A fitted model's guesses for possibly hypothetical materials (not first-principles results)

According to ML-r2SCAN with hybrid band edges, a-Ge₀.₉La₀.₁O₁.₄₂Zn₀.₃₅ in contact with GaN (remark: a learned potential made the glass; this method failed a lab check) has a conduction-band edge of Ge₀.₉La₀.₁O₁.₄₂Zn₀.₃₅ above that of GaN of 0.7 eV.
According to ML-r2SCAN with hybrid band edges, a-Zr₀.₇Mg₀.₃O₁.₇ in contact with monolayer WS₂ (remark: a learned potential made the glass; this method failed a lab check) has a conduction-band edge of Zr₀.₇Mg₀.₃O₁.₇ above that of WS₂ of 2.1 eV.
According to ML-r2SCAN with hybrid band edges, a-Dy₀.₈Zn₀.₂O₁.₄ in contact with monolayer MoS₂ (remark: a learned potential made the glass; this method failed a lab check; 4f levels left out) has a conduction-band edge of Dy₀.₈Zn₀.₂O₁.₄ above that of MoS₂ of 2.9 eV.
According to ML-r2SCAN with hybrid band edges, a-BO₀.₉₁N₀.₃₉ in contact with Si (remark: a learned potential made the glass; this method failed a lab check) has a conduction-band edge of B₁O₀.₉₁N₀.₃₉ above that of Si of 3.5 eV.
According to ML-r2SCAN with hybrid band edges, amorphous Hf0.9La0.1O1.67N0.19 on GaSb (remark: a learned potential made the glass; this method failed a lab check) has a conduction-band edge of Hf₀.₉La₀.₁O₁.₆₇N₀.₁₉ above that of GaSb of 2.1 eV.
According to ML-r2SCAN with hybrid band edges, a-TaO₁.₈₂N₀.₄₅ in contact with GaN (remark: a learned potential made the glass; this method failed a lab check) has a conduction-band edge of Ta₁O₁.₈₂N₀.₄₅ above that of GaN of 0.8 eV.
According to ML-r2SCAN with hybrid band edges, amorphous Zr0.9Al0.1O1.95 on InAlAs2 (remark: a learned potential made the glass; this method failed a lab check) has a conduction-band edge of Zr₀.₉Al₀.₁O₁.₉₅ above that of InAlAs₂ of 1.4 eV.
According to ML-r2SCAN with hybrid band edges, a-Lu₀.₆Si₀.₄O₁.₇ in contact with monolayer MoS₂ (remark: a learned potential made the glass; this method failed a lab check) has a conduction-band edge of Lu₀.₆Si₀.₄O₁.₇ above that of MoS₂ of 3.0 eV.
At the ML-r2SCAN with hybrid band edges level, a-ZnO₀.₇₃N₀.₁₈ in contact with GaN (remark: a learned potential made the glass; this method failed a lab check) shows a conduction-band edge of Zn₁O₀.₇₃N₀.₁₈ above that of GaN of -0.8 eV.
According to ML-r2SCAN with hybrid band edges, a-Si₂La₂O₇ in contact with GaN (remark: a learned potential made the glass; this method failed a lab check) has a conduction-band edge of Si₂La₂O₇ above that of GaN of 2.8 eV.
At the ML-r2SCAN with hybrid band edges level, a-SiO in contact with monolayer MoSe₂ (remark: a learned potential made the glass; this method failed a lab check) shows a conduction-band edge of SiO above that of MoSe₂ of 1.6 eV.
According to ML-r2SCAN with hybrid band edges, amorphous AlGaO3 on monolayer MoSe2 (remark: a learned potential made the glass; this method failed a lab check) has a conduction-band edge of AlGaO₃ above that of MoSe₂ of 0.5 eV.